Calculated results with some random noise added

approximate hybrid DFT (HSE06) run on HfO2 (space group Pca21), C on O's site next to a vacancy of O (remark: the host may rearrange around C_O–v_O(+6); C_O–v_O(+6) may not be converged) finished: transition level ε(6+/3+) measured from the VBM = 2.56 eV